BaCuZn₂ [No. 160], (101̄4) slab by ML-RPBE → adsorption energy of O by RPBE -1.33 eV